Neural-network predictions for known or invented materials (not first-principles results).

We ran ML-r²SCAN on O$_2$Ir$_3$Pt$_8$ (P-1) and found that its atomisation energy per atom is 5.7 eV per atom. We ran ML-r²SCAN on V$_6$InN (vanadium indium nitride) (R-3) and found that its atomisation energy per atom is 4.7 eV per atom. When Ti$_3$Th$_2$GeO$_{12}$ (P-1) is calculated with ML-r²SCAN, the atomisation energy per atom is 6.9 eV per atom. When CaZrB$_4$Pd$_4$C$_2$ (I-4) is calculated with ML-r²SCAN, the atomisation energy per atom is 5.8 eV per atom. When BiRe2Te4 (P1) is calculated with ML-r²SCAN, the atomisation energy per atom is 3.9 eV per atom. When Rh$_5$Mn$_4$C (rhodium manganese carbide) (P4/mmm) is calculated with ML-r²SCAN, the atomisation energy per atom is 5.1 eV per atom. When InY$_2$Sm$_2$Si$_{12}$SbN$_{22}$ (Cc) is calculated with ML-r²SCAN, the atomisation energy per atom is 5.9 eV per atom. When C$_2$H$_4$ZnN$_5$P (P2$_1$/c) is calculated with ML-r2SCAN+rVV10, the atomisation energy per atom is 4.5 eV per atom.